Within ML-r2SCAN with HSE06 band edges, manganese replacing indium (Mn_{In}) in ordered In₀.₅Al₀.₅N (Pna2₁) (remark: further charges may be stable) is found to have a transition level above valence band (0/-1) of 2.04 eV. the interface between MnSi and CdZnTe₂(001) was studied in ML-r2SCAN with HSE06 band edges (remark: this method failed a lab check), where its electron barrier equals 0.77 eV. Within ML-HSE06+SOC, the interface of Zn₀.₅Cd₀.₅S₀.₆₈₇₅Te₀.₃₁₂₅ with In₀.₆₂₅Ga₀.₃₇₅As₀.₆₂₅Sb₀.₃₇₅, coherently strained to (001)-oriented InP (remark: this method failed a lab check) is found to have a hole barrier from the first layer into the second of -1.04 eV. CuAu(101) bonded to MgCO₃(101̄4) (calcite structure) was studied in ML-r2SCAN+rVV10 with HSE06 band edges, where its electron barrier equals 3.09 eV. Within ML-DFT (r2SCAN), Cs₂KInSbF₉ (P1̄) is found to have an electronic permittivity of 2.30. Within ML-DFT (r2SCAN), Si₀.₅₅La₀.₃₂Y₀.₁₃O₀.₉₀₆N₀.₅₇₉ glass (remark: a learned potential made the glass) is found to have a formation energy of -2.55 eV/atom. intermetallic Mo₃Ni₅ (P6₃/mmc) was studied in ML-DFT (r2SCAN), where its energy of formation equals 0.00 eV/atom. Ag₂Bi₂Al₂Se₃Cl₈ (P6̄2c) was studied in ML-r2SCAN+rVV10, where its mean electron mass equals 0.60 m_e. Within ML-r2SCAN+rVV10, (ZrO₂)₀.₈₇(Ta₂O₅)₀.₁₃ glass (remark: a learned potential made the glass) is found to have a density of 6.21 g/cm³. Within ML-r2SCAN+rVV10, Fd-3m HfW2(111) on Fd-3m LaRu2(100) (remark: this method failed a lab check) is found to have a work of separation of 5.46 J/m². Within ML-r2SCAN+rVV10, AlCr2As2PS9 (R3) is found to have an energy of formation of -0.62 eV/atom. Within ML-DFT (r2SCAN), the (112̄0) face of ZnInRhSe₄ (zinc indium rhodium selenide) (R3m) is found to have an adsorption energy of NH3 by r2SCAN of -1.39 eV. Within ML-DFT (r2SCAN), NbCr4Si10 (P-6m2) is found to have a shear modulus of 158 GPa. Within ML-DFT (r2SCAN), a neutral Sr vacancy in Sr13Al14 (C2/m) (Sr-rich) is found to have a defect formation energy of 1.25 eV. MoSiP₃(112̄0) (P3̄m1) (from the bulk band edges) was studied in ML-hybrid DFT (HSE06), where its ionization energy equals 5.26 eV. Within ML-r2SCAN+rVV10, Si₀.₇₁Mg₀.₂₄Ba₀.₀₅O₀.₄₂₃N₀.₈₅₈ glass (remark: a learned potential made the glass) is found to have a formation energy of -1.71 eV/atom. Within ML-r2SCAN+U, the (011) surface of Gd6CrCuPO14 (P1) (from the bulk band edges) is found to have an ionization energy of 4.53 eV. Be₂GeO₄ (Pnma) was studied in ML-r2SCAN+U and HSE06, where its static permittivity equals 6.29. Within ML-r2SCAN+rVV10, hexagonal Si₃N₄(0001) with a cubic TiN(100) overlayer (remark: this method failed a lab check) is found to have a work of separation of 2.56 J/m². YNi on GaP(001) was studied in ML-DFT (r2SCAN), where its interface energy equals -1.53 J/m². Within ML-DFT (r2SCAN), a neutral oxygen-site vacancy (V_{O}) in Li₄In₃Ge₃O₁₂I (P4̄3n) (oxygen-rich environment) is found to have a defect formation energy of 3.61 eV. Within ML-r2SCAN+rVV10, Fm-3m Al(111) on Fm-3m HfB12(111) (remark: this method failed a lab check) is found to have a work of separation of 3.60 J/m². Hf₅Si₃O (P6₃/mcm) was studied in ML-DFT (r2SCAN), where its mean linear thermal expansion at 300 K equals 7.7 ppm/K. LaTiSiO₄N(221̄) (Cc) was studied in ML-r2SCAN+rVV10, where its ionization energy equals 5.86 eV.